Machine-learning estimates, not calculations

Q: What does ML-hybrid DFT (HSE06) give for Sr on In's site next to Y on In's site in InGaZnO4 (P2/m) (an ordered alloy) (remark: shallow levels aren't counted)?
A: The transition level above valence band (+1/0) is 0.23 eV.